Estimates for ideal, clean interfaces

Formula & Method & Remark & Work of separation (WoS) [J/m²] \\
\hline
Pa(101) (I4/mmm) deposited on ZnF₂(100) (P4₂/mnm) & ML-predicted r2SCAN+rVV10 & this method failed a lab check: work of separation & 2.93 \\
LaGaO₃(001) (Pnma) deposited on Ag₂SiO₃(001) (P2₁2₁2₁) & ML-predicted r2SCAN+rVV10 & - & 0.89 \\
Pbam Y4C5(100) on Fm-3m Pt(100) & ML-predicted r2SCAN+rVV10 & - & 3.28 \\
R-3m RbSmS2(0001) on F-43m InP(110) & ML-predicted r2SCAN+rVV10 & - & 0.22 \\
FePt(100) (P4/mmm) deposited on CuInSe₂(103) (I4̄2d) & ML-predicted r2SCAN+rVV10 & this method failed a lab check: work of separation & 2.22 \\
ZnPdF₆(0001) (R3̄) deposited on SrCl₂(111) (Fm3̄m) & ML-predicted r2SCAN+rVV10 & - & 0.39 \\
CoSi₂(110) (Fm3̄m) deposited on W(100) (Im3̄m) & ML-predicted r2SCAN+rVV10 & - & 4.89 \\
W(110) (Im3̄m) deposited on NbTe₄(110) (P4/mcc) & ML-predicted r2SCAN+rVV10 & - & 2.19 \\
P3121 Se(10-10) on Pnma LaBO3(100) & ML-predicted r2SCAN+rVV10 & - & 0.46 \\
Al(110) (Fm3̄m) deposited on SrMoO₄(101) (I4₁/a) & ML-predicted r2SCAN+rVV10 & this method failed a lab check: work of separation & 0.59 \\
Ti₂AlC(0001) (P6₃/mmc) deposited on Ir₂P(110) (Fm3̄m) & ML-predicted r2SCAN+rVV10 & - & 5.5 \\
SrSn(001) (Cmcm) deposited on IrO₂(110) (P4₂/mnm) & ML-predicted r2SCAN+rVV10 & - & 2.6 \\
NaHoS₂(101̄4) (R3̄m) deposited on Rb₂Se(110) (Fm3̄m) & ML-predicted r2SCAN+rVV10 & - & 0.48 \\
ZrGe₂(021) (Cmcm) deposited on PrCd(100) (Pm3̄m) & ML-predicted r2SCAN+rVV10 & - & 2.55 \\
Y₂C₃(100) (I4̄3d) deposited on TmTl(100) (Pm3̄m) & ML-predicted r2SCAN+rVV10 & - & 2.65 \\
Ni₂Si(101) (Pnma) deposited on RbNdSe₂(0001) (R3̄m) & ML-predicted r2SCAN+rVV10 & this method failed a lab check: work of separation & 0.5 \\